Surrogate-model predictions

## cubic YPt₃ (100)/cubic SiC₂N₄ (100) junction
ML-r²SCAN+rVV10 results
remark: this method failed a lab check: work of separation
work of separation: 1.83 J m-2

## hexagonal Ti₂AlC (0001)/tetragonal Cu₂ZnGeS₄ (103) junction
ML-r²SCAN+rVV10 results
remark: this method failed a lab check: work of separation
work of separation: 3.63 J m-2

## hexagonal TaSi₂ (0001)/NaCl-type HoAs (100) junction
ML-r²SCAN+rVV10 results
work of separation: 1.95 J m-2

## rhombohedral Ba₂NF (0001)/rhombohedral TlSbTe₂ (011̄2) junction
ML-r²SCAN+rVV10 results
work of separation: 0.45 J m-2

## P63/mmc Re(10-10) on P6/mmm YSi2(11-20)
ML-r²SCAN+rVV10 results
work of separation: 3.33 J m-2

## rhombohedral CaCO₃ (0001)/hexagonal Al₅C₃N (0001) junction
ML-r²SCAN+rVV10 results
work of separation: 0.72 J m-2

## CoAl (110)/NiSi₂ (111) (fluorite structure) interface
ML-r²SCAN+rVV10 results
remark: this method has passed no lab check, and failed one on pairs that react
work of separation: 3.11 J m-2

## fcc Co (111)/tetragonal SrGa₄ (103) junction
ML-r²SCAN+rVV10 results
work of separation: 2.78 J m-2

## tetragonal TaTe₄ (100)/hexagonal AuSn (101̄1) junction
ML-r²SCAN+rVV10 results
work of separation: 0.76 J m-2

## Zn (0001)/V₂C (110) (ζ-Fe2N structure) interface
ML-r²SCAN+rVV10 results
remark: this method has passed no lab check, and failed one on pairs that react
work of separation: 3.14 J m-2

## tetragonal SrMoO₄ (001)/monoclinic ZrS₃ (001) junction
ML-r²SCAN+rVV10 results
work of separation: 0.26 J m-2

## orthorhombic Ta₅B₆ (010)/hexagonal AlN (101̄0) junction
ML-r²SCAN+rVV10 results
remark: this method failed a lab check: work of separation
work of separation: 2.76 J m-2